Estimates, from a fitted model

For each compound: ML-estimated high-frequency dielectric constant; ML-estimated energy of formation [eV/atom]; ML-estimated band gap energy [eV]; ML-estimated total thermal conductivity [W m⁻¹ K⁻¹]; ML-estimated Debye temperature [K]
BaAl₂Fe₂O₇ | 3.4 -2.7 2.99 3.87 431
K₃InB₃P₅ | 5.7 -0.37 1.83 3.38 269
rhombohedral Li₀.₇₅Mn₀.₁₂₅Ta₀.₉Nb₀.₁O₃ (R3c, No. 161) | 4.6 -2.9 3.05 2.41 466
Co₃O₂ | 7.7 -0.9 1.34 8.8 407
ZnTeO₄ | 3.9 -1.4 3.30 10.7 474
TmNbO₄ | 4.6 -3.5 4.89 2.90 428
cubic Yb₂Ti₂S₇ (Fd3̄m, No. 227) | 9 -1.8 0.99 1.04 311
Ta₄SiS₈ | 12 -1.1 0.62 2.56 306